Surrogate-model predictions

1. P63/mmc TiSe(10-10) on Cmcm CaTi2O4(001): ML-estimated r2SCAN+rVV10 separation work 1 J m-2
2. Fd-3m Ge(110) on R-3m RbLuSe2(11-20): ML-estimated r2SCAN+rVV10 separation work 0.9 J m-2
3. potassium hexachloropalladate(IV) (111) [Fm-3m] on top of cadmium chloride (0001) [R-3m]: ML-estimated r2SCAN+rVV10 separation work 0.2 J m-2
4. niobium-tin(100) [Pm-3n] on top of AgYTe2(001) [P-421m]: ML-estimated r2SCAN+rVV10 (remark: this method failed a lab check: work of separation) separation work 1.8 J m-2
5. Fm-3m InTe(100) on Fm-3m RbF(100): ML-estimated r2SCAN+rVV10 (remark: this method failed a lab check: work of separation) separation work 0.3 J m-2
6. NbGa3(001) [I4/mmm] on top of barium triselenide (001) [P-421m]: ML-estimated r2SCAN+rVV10 (remark: this method failed a lab check: work of separation) separation work 1.6 J m-2
7. silica(101) [P41212] on top of SrMg2Sb2(0001) [P-3m1]: ML-estimated r2SCAN+rVV10 separation work 2 J m-2
8. sodium bifluoride (01-12) [R-3m] on top of AlInAs2(100) [P-4m2] [zincblende (110)]: ML-estimated r2SCAN+rVV10 separation work 0.6 J m-2